Estimates for ideal, clean interfaces

{"formula": "Al3Sc(111) on Ti-ended CaTiO3(010) (orthorhombic perovskite structure)", "xc": "ML-r2SCAN+rVV10", "remark": "this method failed a lab check: a work of adhesion's change between two substrates", "work of separation (WoS) [J/m^2]": 1.6}